Surrogate-model predictions (not simulated directly)

monoclinic SnTiCr₇Zn₂₃N₃₂ (Cm) by ML-HSE → estimated band gap 2.15 eV
orthorhombic Cu₃Mg₇O₁₀ (Cmmm) by ML-HSE → estimated band gap 3.10 eV
rhombohedral K₂Mn₃H₄P₄O₁₂ (R3̄m) by ML-HSE → estimated band gap 5.64 eV
orthorhombic Ac₂Br₂NCl (Amm2) by ML-HSE → estimated band gap 3.58 eV
tetragonal NiFeHf₄La₂N₁₀ (I4/mcm) by ML-HSE → estimated band gap 0.00 eV
SnB15Se16 (Cm) by ML-GW (G0W0@r2SCAN) → estimated band gap 1.82 eV
tetragonal WOI₂Cl (P4₂/mnm) by ML-HSE → estimated band gap 0.84 eV
CaNb2O6 (C2/c) by ML-DD-r2SCANH with spin-orbit coupling → estimated band gap 5.80 eV
rhombohedral Mg₁₆TeSe₇S₇O (R3m) by ML-HSE → estimated band gap 2.34 eV
triclinic C₅H₉Al₃FN₂O₁₂P₃ (P1̄) by ML-DD-r2SCANH with spin-orbit coupling → estimated band gap 8.32 eV
tetragonal SnAl₂MgAs₄ (I4̄2m) by ML-HSE → estimated band gap 1.82 eV
monoclinic TaMnLi₃O₆ (C2) by ML-HSE → estimated band gap 3.99 eV